Estimated by a model fitted to DFT

Within estimated HSE06, beryllium on the hafnium site adjacent to manganese on the hafnium site in baddeleyite-type hafnium dioxide (remark: shallow levels aren't counted) is found to have a double acceptor level (-/2-) above E_v of 1.93 eV.

Molybdenum on the gallium site adjacent to a gallium vacancy in monoclinic gallia was studied in ML-estimated HSE06 (remark: shallow levels aren't counted), where its acceptor level (0/-) above E_v equals 2.72 eV.

Within ML-predicted HSE06, In on La's site next to Na on La's site in hexagonal La2O3 (P-3m1) (remark: shallow levels aren't counted) is found to have a transition level (2-/4-) above E_v of 4.87 eV.

Iron on the tungsten site adjacent to indium on the tungsten site in tungstenite (tungsten disulphide) (P63/mmc) was studied in surrogate HSE06 (remark: shallow levels aren't counted), where its acceptor level (0/-) above E_v equals 0.07 eV.

Nickel on the magnesium site adjacent to tin on the magnesium site in periclase (magnesia) was studied in ML-estimated HSE06 (remark: shallow levels aren't counted), where its acceptor level (0/-) above E_v equals 5.22 eV.

Within surrogate HSE06, carbon on the nitrogen site adjacent to sodium at an interstitial site in 2H-aluminium nitride (remark: shallow levels aren't counted) is found to have a transition level (4+/2+) above E_v of 0 eV.

Silver on the zirconium site adjacent to barium on the zirconium site in monoclinic zirconium oxide (P21/c) was studied in ML-estimated HSE06 (remark: shallow levels aren't counted), where its acceptor level (0/-) above E_v equals 0.86 eV.

Silver on the gallium site adjacent to an antimony vacancy in gallium(III) antimonide-I was studied in ML-predicted HSE06 (remark: shallow levels aren't counted), where its transition level (-/3-) above E_v equals 0.74 eV.

Antimony on the hafnium site adjacent to antimony on the zirconium site in ordered Hf0.5Zr0.5O2 (Pc) (long-range-ordered alloy) was studied in ML-predicted HSE06 (remark: shallow levels aren't counted), where its transition level (0/2-) above E_v equals 4.04 eV.

Within ML-estimated HSE06, beryllium at an interstitial site adjacent to copper at an interstitial site in wurtzite gallium(III) nitride (P63mc) (remark: shallow levels aren't counted) is found to have a transition level (3+/+) above E_v of 1.9 eV.

Within ML-estimated HSE06, fluorine on the oxygen site adjacent to nickel on the germanium site in alpha-quartz germanium oxide (remark: shallow levels aren't counted) is found to have a donor level (+/0) above E_v of 1.5 eV.

Within ML-HSE06, nitrogen on the oxygen site adjacent to zinc on the titanium site in anatase titania (remark: shallow levels aren't counted) is found to have a transition level (3+/3-) above E_v of 2.48 eV.